Machine-learning estimates, not calculations

ML-r²SCAN+rVV10 gives Pm-3m LaZn(110) on Immm Li2PdO2(001) (remark: this method failed a lab check: work of separation) a work of interfacial separation of 1.5 J/m².
ML-r²SCAN+rVV10 predicts that ThN(111) (Fm-3m)/Na2Se(110) (Fm-3m) (remark: this method failed a lab check: work of separation) has a work of interfacial separation of 0.86 J/m².
ML-r²SCAN+rVV10 predicts that SrMg(111) (Pm-3m)/YCu5(0001) (P6/mmm) has a work of interfacial separation of 2.21 J/m².
ML-r²SCAN+rVV10 predicts that Fm-3m HgPo(100) on Cmmm Ta5B6(111) has a work of interfacial separation of 2.11 J/m².
ML-r²SCAN+rVV10 gives TiAl3(001) (I4/mmm)/SiTe2(01-11) (P-3m1) a work of interfacial separation of 2.38 J/m².
ML-r²SCAN+rVV10 predicts that LaMg(110) (Pm-3m)/RuAs2(001) (Pnnm) (remark: this method failed a lab check: work of separation) has a work of interfacial separation of 3.11 J/m².
ML-r²SCAN+rVV10 predicts that YCu5(11-21) (P6/mmm)/BaAgSb(0001) (P63/mmc) (remark: this method failed a lab check: work of separation) has a work of interfacial separation of 0.94 J/m².
ML-r²SCAN+rVV10 predicts that HoTl(100) (Pm-3m)/GdGaO3(001) (Pnma) (remark: this method failed a lab check: work of separation) has a work of interfacial separation of 2.59 J/m².
ML-r²SCAN+rVV10 predicts that RbF(100) (Fm-3m)/AlInN2(110) (Pmc21) [wurtzite (10-10)] has a work of interfacial separation of 0.84 J/m².
ML-r²SCAN+rVV10 gives Ru7B3(10-10) (P63mc)/Ni3Sn4(20-1) (C2/m) a work of interfacial separation of 3.34 J/m².
ML-r²SCAN+rVV10 gives LaGaO3(100) (Pnma)/GaN(110) (F-43m) a work of interfacial separation of 2.45 J/m².
ML-r²SCAN+rVV10 predicts that Fm-3m SrO(100) on Cmcm La3TaO7(001) has a work of interfacial separation of 1.67 J/m².